Formula; Space group; System; Functional; Remark; Transition level ε(0/−) measured from the VBM [eV]
GaAl2As3; Cc, monoclinic; vanadium on the Ga site; ML-r2SCAN with HSE06 band edges; further charges may be stable; 1.67
La2GaN3; C2/c, monoclinic; C_N center; ML-r2SCAN with HSE06 band edges; further charges may be stable; 1.01
GeSi2O6; C2/c, monoclinic; F_O center; ML-HSE; further charges may be stable; 4.46
BaF2; Pnma; F vacancy; ML-r2SCAN with HSE06 band edges; further charges may be stable; 8.15
TeGe2O6; C2/c, monoclinic; As_Te center; ML-r2SCAN with HSE06 band edges; further charges may be stable; 1.79
Ba5Sb4; Cmce, orthorhombic; H_i center; ML-r2SCAN+rVV10 with HSE06 band edges; further charges may be stable; 0.30
Ga3AcN4; P-43m; N on Ac's site; ML-r2SCAN with HSE06 band edges; further charges may be stable; 1.60
MoTe2; P6_3/mmc, hexagonal; Ta_Mo center; ML-r2SCAN+rVV10 with HSE06 band edges; further charges may be stable; 0.17
Ga2O3; Pbcn, orthorhombic; C_O center; ML-HSE; further charges may be stable; 3.10
C7H7Ag2BrO8S; P-1, triclinic; V_C center; ML-r2SCAN+rVV10 with HSE06 band edges; further charges may be stable; 2.29
TiIrBi; F-43m, cubic; V_Bi center; ML-r2SCAN with HSE06 band edges; further charges may be stable; 0.49
BaZnPF; P4/nmm; Co on Zn's site; ML-HSE; further charges may be stable; 0.99
LaAs2N3; P2_1/m, monoclinic; V_N center; ML-HSE; further charges may be stable; 0.93
BaZn2(AsO4)2; P2_1/c, monoclinic; V_As center; ML-HSE; further charges may be stable; 2.92
BaGeSi3O9; P-6c2, hexagonal; Cr_Ge center; ML-HSE; further charges may be stable; 2.33
SiO2; C222_1, orthorhombic; H_i center; ML-r2SCAN with HSE06 band edges; further charges may be stable; 5.12